crystal  symmetry  system  theory  remark  result
SnGeSeS  R3m  temperature: 300  ML-r2SCAN+rVV10  -  r2SCAN-BTE orientationally averaged lattice thermal conductivity at 300 K in the isotopically pure limit 4 W/m·K
Hg2ZnS3  Pnma  -  ML-DD-r2SCANH with spin-orbit coupling  -  estimated band-gap energy 1.4 eV
Na6ZnSe4  P63mc  neutral Se vacancy, Se-rich  ML-r2SCAN+rVV10  -  formation enthalpy 4.0 eV
crystalline ZrVC2/a-HfO2, interfacial oxygen 4.5 nm⁻²  -  -  ML-DFT-r2SCAN  a learned potential made the glass; this method failed a lab check  effective work function (EWF) 3.6 eV
C4H13NO6As2Zn  P-1  -  ML-r2SCAN+rVV10  -  modulus of elasticity in shear 10 GPa
Ni2MgCa3O9  P6_3/mmc, #194  -  ML-DFT-r2SCAN  without LO-TO splitting  highest Γ-point phonon frequency 803 1/cm
Nb3TaO10  P-3, #147  -  ML-r2SCAN+U  -  average electron effective mass 1.3 m_e
Zn2Dy  P6_3/mmc, #194  -  ML-r2SCAN+rVV10  -  bulk modulus 80 GPa